Machine-learning estimates, not calculations

surrogate r2SCAN+rVV10 gives trigonal MgCl2(0001) grown on orthorhombic BeSiN2(100) an interfacial work of separation of 0.32 J m-2. surrogate r2SCAN+rVV10 gives half-Heusler NdPdBi(110) grown on cubic SrTiO3(110) an interfacial work of separation of 1.42 J m-2. surrogate r2SCAN+rVV10 gives monoclinic TiS3(001) grown on tetragonal RbAlF4(100) an interfacial work of separation of 0.22 J m-2. surrogate r2SCAN+rVV10 gives F-43m NiMnSb(111) on P-62m Pd2Ge(10-10) an interfacial work of separation of 3.31 J m-2.